Estimates, from a fitted model

# ML-estimated band gap [electron-volts]; ML-estimated heat conductivity [W m⁻¹ K⁻¹]; ML-estimated microhardness [gigapascals]; ML-estimated volume per atom [Å³]; ML-estimated relative permittivity
LaF2.94Cl0.06: 8.5 2.94 2.80 14.1 13.1
Nb2Rb2SrSe11: 1.5 0.60 1.44 29 11.6
K2Hg3O4: 2.5 1.45 1.70 18.8 9.0
CsMg0.9Ti0.1Cl3: 3.9 0.77 1.29 28 6.4
CoCsSiS4: 2.3 1.40 2.48 26 7.6
BeSiP2: 2.0 65 12.7 16.5 10.2
Nd2TeSe0.6S1.4: 2.0 1.55 2.66 29 16.9
CaBr5AuO15: 2.8 1.47 2.25 15.8 7.1
ZnBeAg2Te4: 1.2 1.89 1.73 27 11.1
ScAg3Se3: 0.9 0.394 1.04 22 18.1
Sc1.99In0.01O3: 6.0 14.2 11.9 11.9 14.1
N0.01Si0.99Cl2: 3.8 3.39 1.14 29 5.3
InP0.71Sb0.29: 0.8 8.8 3.96 28 14.1
KTa0.03Nb2.97Te2O12: 3.5 1.41 4.93 14.8 44.3
SnHo3HBr10: 3.5 0.53 1.04 31 9.3
SnMnN2: 1.3 16.3 9.0 12.1 21.1
H5C2.85Sb0.15Br2NO: 2.7 1.25 1.06 13.5 4.40
Mg0.68Mn0.32SiN2 (Pna2_1, no. 33): 4.2 9.6 14.9 11.0 9.8
BiBaBrO2: 3.5 1.14 1.70 23 14.1
Bi4FeSb2S10 (Pbcm, no. 57): 0.73 0.78 1.24 24 58
LiTl2.4Cu0.6TiTe4: 0.8 0.380 1.29 30 22.7
Hf0.86V0.001O2.139: 5.0 5.5 10.6 11.5 17.3
Ca6ZrTe0.8S7.2: 2.5 1.77 3.16 24 13.3
Pb2TlI5: 2.4 0.336 0.421 40 24.6
ZnGa0.53Cu2Sn0.47Se4 (Pmn2_1, no. 31): 1.2 2.14 2.49 22 11.1
In0.3Ga0.7Sb0.24As0.76: 0.70 5.5 4.70 25 14.9
Cu0.55Bi0.004P0.396YTe2: 0.73 1.10 2.48 27 19.6
Cd12Ge17Er8O58: 4.1 2.95 6.8 12.9 10.5
Co0.92Ni0.08Cr2O4: 2.8 8.0 11.7 10.3 11.1
Cd2SiGeAs4: 1.1 3.44 5.5 24 14.5
Na2.7YAg0.3Cl6: 5.0 0.76 0.87 25 6.7
RhRb3Cl6: 2.2 0.71 0.91 30 5.3